Learned estimates of DFT results for materials that may not exist (not calculations).

Compound  Space group  Functional  Estimated Eg [eV]
Na2GdYSe4  P-1  ML-DFT-HSE06  2.74